Machine-learning estimates, not calculations

[estimated HSE06] m-hafnium oxide, Ba substitutional on Hf next to a Hf monovacancy (Ba_Hf–V_Hf): E_bind for Ba_Hf^2- + V_Hf^0 → (Ba_Hf–V_Hf)^2- (positive = bound) = 2.23 eV